Rough figures, taken from calculations and perturbed at random

Calculations on a nearest-neighbor pair of a Si_Al substitution and a nitrogen atom occupying an oxygen site in α-Al2O3 with approximate HSE06 yield a binding energy associated with N_O(0) + Si_Al(+1) → N_O–Si_Al(+1) of 0.39 eV.